These calculated values have been blurred a little, so none is exact

approximate HSE06 run on wurtzite GaN (P63mc), nearest-neighbor pair of a vacancy on the nitrogen site and calcium replacing a gallium atom finished: energy of the +2/+1 transition below the conduction band bottom = 2.61 eV
approximate HSE06 run on α-quartz SiO2, As_Si-P_Si pair (remark: the host may rearrange around As_Si–P_Si(0); the host may rearrange around As_Si–P_Si(-2)) finished: 0/-2 level relative to the VBM = 6.45 eV
approximate HSE06 run on silicon, nearest-neighbour pair of C occupying one Si site and an extra Cr atom between lattice sites finished: Fermi-level-dependent binding energy at the valence band's top = -0.18 eV
approximate HSE06 run on HfZrO4 (Pc), Al on Hf's site next to Y on Zr's site, an ordered alloy (remark: the host may rearrange around Al_Hf–Y_Zr(0)) finished: E_C − ε(0/-2) = 3.93 eV
approximate HSE06 run on orthorhombic Si2N2O, N_O-N_O complex finished: fixed-charge binding energy for N_O(+1) + N_O(+1) → N_O–N_O(+2) = 2.28 eV
approximate HSE06 run on 2H-MoS2, F_S-H_i pair finished: binding energy associated with F_S(+1) + H_i(+1) → F_S–H_i(+2) = -0.22 eV
approximate HSE06 run on hafnon, HfSiO4, nearest-neighbour configuration of the H interstitial and a vacancy left by a missing O atom finished: location of ε(-1/-2) above the valence band edge = 6.01 eV
approximate HSE06 run on zinc-blende AlAs, first-neighbour pair formed by the Be-on-Al substitution and Si on the Al sublattice finished: binding energy (positive if they attract) (between neutral defects) = 2.38 eV